Rough figures, taken from calculations and perturbed at random

Formula & Space group & System & Functional & Remark & Result \\
\hline
low quartz (SiO$_2$) & - & Ge$_{Si}$-C$_{O}$ & approximate DFT-HSE06 & C_O–Ge_Si(+2) has rearranged away from the named sites; C_O–Ge_Si can rearrange into a lower defect & binding energy (positive if they attract) (C_O(+2) + Ge_Si(0) → C_O–Ge_Si(+2)) 1.94 eV \\
monoclinic HfO$_2$ & P2$_1$/c, No. 14 & Cu$_{i}$-Sc$_{Hf}$ & approximate DFT-HSE06 & - & binding energy (positive if they attract) (between neutral defects) 5.1 eV \\